{"formula": "GaGeMn4", "sg": "P2/m", "xc": "ML-r2SCAN meta-GGA", "phonon-limited resistivity at 300 K [μΩ cm]": 54}
{"formula": "CuInNi2", "sg": "Fm-3m", "xc": "ML-PBEsol with spin–orbit coupling", "phonon-limited resistivity at 300 K [μΩ cm]": 5.9}
{"formula": "Au2B12Ru15Sc7", "sg": "I422", "xc": "ML-r2SCAN meta-GGA", "phonon-limited resistivity at 300 K [μΩ cm]": 94}
{"formula": "ordered Zn2Ga0.5Al0.5", "sg": "Pmmm", "xc": "ML-r2SCAN meta-GGA", "phonon-limited resistivity at 300 K [μΩ cm]": 6.3}